Crystal, Functional, Electron barrier [eV]
Pd(001) coating on cubic perovskite-type KMgF₃(110), ML-r2SCAN+rVV10 with HSE06 band edges, 4.0
NiAl(110) on PbF2(110) (fluorite structure), ML-r2SCAN+rVV10 with HSE06 band edges, 2.1
Pd(111) coating on γ-LiAlO2-type LiAlO₂(100), ML-r2SCAN+rVV10 with HSE06 band edges, 2.9
W(110) coating on berlinite-type GaPO₄(011̄2), ML-r2SCAN+rVV10 with HSE06 band edges, 2.5
RuAl(110) coating on rock salt-type KCl(001), ML-r2SCAN+rVV10 with HSE06 band edges, 2.6
Fe(110) coating on SiC(112̄0) (4H type), ML-r2SCAN+rVV10 with HSE06 band edges, 1.4
Al₃Sc(111) coating on Si₃N₄(0001) (β-silicon nitride type), ML-r2SCAN+rVV10 with HSE06 band edges, 3.5
In(101) coating on calcite-type MgCO₃(101̄4), ML-r2SCAN+rVV10 with HSE06 band edges, 2.3
Pt₃Sn(111) coating on BaO-terminated cubic perovskite-type BaSnO₃(001), ML-r2SCAN+rVV10 with HSE06 band edges, 0.3
Bi(0001) on ZrO2(110) (polar orthorhombic hafnia structure), ML-r2SCAN+rVV10 with HSE06 band edges, 2.6
CuPd(110) coating on Ca-terminated orthorhombic perovskite-type CaTiO₃(010), ML-r2SCAN+rVV10 with HSE06 band edges, 1.5
K(110) on HfO2(001) (baddeleyite structure), ML-r2SCAN+rVV10 with HSE06 band edges, 0.8
Cd(0001) coating on trigonal boria-type B₂O₃(011̄1), ML-r2SCAN+rVV10 with HSE06 band edges, 2.6
TiAl(101) coating on lithiophosphate-type Li₃PO₄(110), ML-r2SCAN+rVV10 with HSE06 band edges, 3.8
Ti(0001) coating on sinoite-type Si₂N₂O(110), ML-r2SCAN+rVV10 with HSE06 band edges, 3.3
Sn(100) coating on monazite-type LaPO₄(001), ML-r2SCAN+rVV10 with HSE06 band edges, 3.2